Learned estimates of DFT results for real and hypothetical materials (not first-principles results):

an ML model of a dielectric-dependent hybrid + spin-orbit coupling run on β-Al0.5Ga1.5O3/β-Al1.5In0.5O3 on β-Al0.75In0.5Ga0.75O3(010) (remark: this method failed a lab check) finished: valence band discontinuity ΔEv (positive if higher in β-Al0.5Ga1.5O3) = 0.4 eV
ML-r²SCAN+U run on Sr2YSbO6 (space group Fm-3m), neutral missing oxygen atom, at the O-rich extreme finished: formation energy = 4.8 eV